non-crystalline Sn0.53Ta0.34Al0.13O2.105 | ML-r2SCAN+rVV10 (remark: a learned potential made the glass) | ΔE_form -2.4 eV/atom
a-Co27Nb12Ni53Ti8 | ML-r2SCAN meta-GGA (remark: a learned potential made the glass) | ΔE_form -0.1 eV/atom
amorphous Zr59Bi31Hf10 oxide | ML-r2SCAN+rVV10 (remark: a learned potential made the glass) | ΔE_form -3.0 eV/atom
non-crystalline Zn0.41Sn0.33Si0.26O1.59 | ML-r2SCAN+rVV10 (remark: a learned potential made the glass) | ΔE_form -2.0 eV/atom
non-crystalline Zn0.81Si0.19O1.19 | ML-r2SCAN+rVV10 (remark: a learned potential made the glass) | ΔE_form -1.9 eV/atom
amorphous Al55Hf23Si14Zr8 oxide | ML-r2SCAN+rVV10 (remark: a learned potential made the glass) | ΔE_form -3.3 eV/atom
non-crystalline MgOxNy (O:N = 44:56) | ML-r2SCAN+rVV10 (remark: a learned potential made the glass) | ΔE_form -1.4 eV/atom
a-Mo59Ta21W20 | ML-r2SCAN meta-GGA (remark: a learned potential made the glass) | ΔE_form 0.3 eV/atom
non-crystalline Ge0.64Al0.36O1.82 | ML-r2SCAN+rVV10 (remark: a learned potential made the glass) | ΔE_form -2.2 eV/atom
non-crystalline SiCaGeYOxNy (Si:Ca:Ge:Y = 54:28:12:6, O:N = 64:36) | ML-r2SCAN+rVV10 (remark: a learned potential made the glass) | ΔE_form -2.3 eV/atom
amorphous Al79La21 oxide | ML-r2SCAN+rVV10 (remark: a learned potential made the glass) | ΔE_form -3.4 eV/atom
amorphous Ga16Te84 | ML-r2SCAN+rVV10 (remark: a learned potential made the glass) | ΔE_form 0.0 eV/atom
non-crystalline Hf0.39Ti0.35Sr0.26O1.74 | ML-r2SCAN+rVV10 (remark: a learned potential made the glass) | ΔE_form -3.5 eV/atom
non-crystalline Ti0.72Si0.19Al0.09O1.955 | ML-r2SCAN+rVV10 (remark: a learned potential made the glass) | ΔE_form -3.2 eV/atom
amorphous Al55Si22Ti16Ba7 oxide | ML-r2SCAN+rVV10 (remark: a learned potential made the glass) | ΔE_form -3.2 eV/atom
non-crystalline ZrLaOxNy (Zr:La = 78:22, O:N = 59:41) | ML-r2SCAN+rVV10 (remark: a learned potential made the glass) | ΔE_form -2.8 eV/atom
non-crystalline Si–C–N–H (20 at.% Si, 55 at.% C, 9 at.% N and 16 at.% H, 2.088 g/cc) | ML-r2SCAN+rVV10 (remark: a learned potential made the glass) | ΔE_form 0.2 eV/atom
non-crystalline Zr0.51Hf0.3Ga0.19O1.905 | ML-r2SCAN+rVV10 (remark: a learned potential made the glass) | ΔE_form -3.4 eV/atom
non-crystalline Ge20Se63Si17 | ML-r2SCAN+rVV10 (remark: a learned potential made the glass) | ΔE_form -0.3 eV/atom
non-crystalline SiMgOxNy (Si:Mg = 73:27, O:N = 64:36) | ML-r2SCAN+rVV10 (remark: a learned potential made the glass) | ΔE_form -2.2 eV/atom
amorphous Hf82Zr13Al5 oxide | ML-r2SCAN+rVV10 (remark: a learned potential made the glass) | ΔE_form -3.7 eV/atom
amorphous Si55Cu45 oxynitride with 33% N | ML-r2SCAN+rVV10 (remark: a learned potential made the glass) | ΔE_form -1.8 eV/atom
non-crystalline YZrOxNy (Y:Zr = 90:10, O:N = 90:10) | ML-r2SCAN+rVV10 (remark: a learned potential made the glass) | ΔE_form -3.6 eV/atom
non-crystalline As8Si11Te81 | ML-r2SCAN+rVV10 (remark: a learned potential made the glass) | ΔE_form 0.1 eV/atom